We used a machine-learned model to estimate what the named method would give for every value below; these are not calculations or measurements. Some random noise has been added.

According to ML-estimated r2SCAN+rVV10, the impurity-modified work of separation for the Sn(100)-on-MnP-type PtSi(111) interface carrying 5.3 atoms of S per square nanometre (remark: this method has passed no lab check, and failed one on pairs that react) equals 1.2 J/m2.
ML-estimated HSE06 puts the binding energy for an extra F atom on the monolayer immediately neighbouring an extra H atom on the monolayer in monolayer MoTe2 (remark: all defects neutral) at 2.46 eV.
Here the binding energy (energy released when two neutral defects form a neutral pair) for substitutional B on the Si site immediately neighbouring Cl on the O sublattice in hafnon, HfSiO4 is given by ML-estimated HSE06 as 7.1 eV.
In ML-estimated HSE06, the pair binding energy (energy of the isolated neutral defects minus that of the neutral pair) associated with one Zr atom in an interstitial position next to Sb occupying one O site in fluorite CeO2 is 1.4 eV.
Applied to a single Ru interstitial with Cr on the Si sublattice as its nearest neighbour in Si, ML-estimated HSE06 gives the pair binding energy (energy of the isolated neutral defects minus that of the neutral pair) as 2.2 eV.
With the ML-estimated HSE06 functional, the interstitial trapping energy for an extra N atom between lattice sites attached to the Bi3V complex in germanium (remark: all defects neutral) works out to 1.62 eV.
The predicted best-site segregation energy for N on the Si sublattice at the junction of Cu3Se2 and Si(110) (remark: an idealized interface), using ML-estimated r2SCAN, is -2.9 eV.
